# ML estimates

ML-r2SCAN+rVV10 run on glassy In-S-Sb (23 at.% S and 12 at.% Sb, balance In) (remark: a learned potential made the glass) finished: modulus of elasticity = 41 GPa
ML-r2SCAN with HSE06's shift run on glassy (Ti0.73Si0.27)O2 (remark: a learned potential made the glass; this method failed a lab check) finished: estimated Tauc gap = 4.2 eV
ML-r2SCAN+rVV10 run on BaCaMgAsP in No. 36 finished: CBM effective mass = 0.4 m_e
ML-r2SCAN+U run on trirutile-type nickel tantalate, V_O^× defect, under oxygen-rich conditions finished: E_f = 6.3 eV